Machine-learning estimates, not calculations

R32 Ni3Se2(10-11) on P21/m Ir4Si5(001) by surrogate r2SCAN+rVV10 -> interfacial work of separation 1.94 J/m²
Fm-3m CaO (100)/P-3m1 Pr2O2Se (0001) by surrogate r2SCAN+rVV10 -> interfacial work of separation 0.9 J/m²
Fm-3m HoTe (100)/F-43m ThNiSn (100) by surrogate r2SCAN+rVV10 (remark: this method failed a lab check: work of separation) -> interfacial work of separation 1.42 J/m²
P2_1/m ZrS3 (001)/P4_2/mnm MgF2 (110) by surrogate r2SCAN+rVV10 -> interfacial work of separation 0.19 J/m²
Be (0001) on top of TiSi (110) by surrogate r2SCAN+rVV10 (remark: this method has passed no lab check, and failed one on pairs that react) -> interfacial work of separation 2.46 J/m²
P42/mnm GeO2(110) on R3c Ag3AsS3(11-20) by surrogate r2SCAN+rVV10 -> interfacial work of separation 0.75 J/m²
Y (0001) on top of KTaO3 (110) by surrogate r2SCAN+rVV10 (remark: this method failed a lab check: a work of adhesion's change between two substrates) -> interfacial work of separation 2.37 J/m²
Pm-3m LaCd (110)/Fm-3m Ag (100) by surrogate r2SCAN+rVV10 -> interfacial work of separation 2.02 J/m²
R-3m TlErS2 (0001)/I4/mcm CsN3 (100) by surrogate r2SCAN+rVV10 -> interfacial work of separation 0.23 J/m²
P4/mmm PdHg(111) on R-3m RbLaS2(10-14) by surrogate r2SCAN+rVV10 (remark: this method failed a lab check: work of separation) -> interfacial work of separation 1.14 J/m²
I4/mcm Ir3Si (001)/Pnma NdRhO3 (100) by surrogate r2SCAN+rVV10 (remark: this method failed a lab check: work of separation) -> interfacial work of separation 3.11 J/m²
I-42d CuBS2(110) on I-42d SiO2(101) by surrogate r2SCAN+rVV10 -> interfacial work of separation 1.2 J/m²
Fm-3m ThP (100)/Fm-3m CoSi2 (110) by surrogate r2SCAN+rVV10 -> interfacial work of separation 2.22 J/m²
Cmc2_1 MoP2 (010)/P-3m1 Pr2O2S (01-11) by surrogate r2SCAN+rVV10 (remark: this method failed a lab check: work of separation) -> interfacial work of separation 0.73 J/m²
Pm-3m FeNi3 (100)/Im-3m V (100) by surrogate r2SCAN+rVV10 -> interfacial work of separation 4.96 J/m²
F-43m AlAs(100) on P4/nmm PbClF(001) by surrogate r2SCAN+rVV10 -> interfacial work of separation 0.74 J/m²
F-43m ScPdSb (100)/I4/mcm SrS2 (001) by surrogate r2SCAN+rVV10 -> interfacial work of separation 2.52 J/m²
Pnma LaScO3(100) on R-3m RbHoO2(10-11) by surrogate r2SCAN+rVV10 -> interfacial work of separation 1.12 J/m²
Pm-3n Mo3Ga (110)/Fm-3m Ir2P (110) by surrogate r2SCAN+rVV10 -> interfacial work of separation 4.75 J/m²
Fm-3m AcH2 (111)/P6_3/mcm Y5Si3 (0001) by surrogate r2SCAN+rVV10 -> interfacial work of separation 1.42 J/m²
Pnma MoGe2 (001)/P6/mmm SrPd5 (10-10) by surrogate r2SCAN+rVV10 -> interfacial work of separation 3.67 J/m²
Pm-3m TiTc (110)/P6_3/mmc CuS (0001) by surrogate r2SCAN+rVV10 -> interfacial work of separation 4.02 J/m²
Pmn2_1 Cu2CdSiS4 (010)/I4/mmm Bi2O2Se (101) by surrogate r2SCAN+rVV10 -> interfacial work of separation 0.41 J/m²
Fm-3m Rh(111) on Fm-3m YP(100) by surrogate r2SCAN+rVV10 -> interfacial work of separation 2.94 J/m²